Machine-learning estimates, not calculations

{"compound": "rhombohedral NiS(10-11) deposited on rhombohedral SrSn2As2(0001)", "method": "surrogate r²SCAN+rVV10", "work of separation W_sep [J m⁻²]": 0.6}
{"compound": "orthorhombic RuB2(110) deposited on cubic BaNbO3(100)", "method": "surrogate r²SCAN+rVV10", "work of separation W_sep [J m⁻²]": 2}